Machine-learning estimates, not calculations

* CuAu(101) on MoN(10−10) (δ-MoN structure): ML-r²SCAN+rVV10 (remark: this method has passed no lab check, and failed one on pairs that react) interfacial cleavage energy 2.2 J/m^2
* Fm-3m MgSe(100) on Fm-3m KCl(100): ML-r²SCAN+rVV10 work of separation (WoS) 0.3 J/m^2